compound; theory; remark; Young's modulus of elasticity [GPa]
a-HfO2-MgO-La2O3 (molar ratio 91.3:6.2:2.6); ML-r2SCAN+rVV10; a learned potential made the glass; 145
a-Te50Ge28As13Se9; ML-r2SCAN+rVV10; a learned potential made the glass; 21.5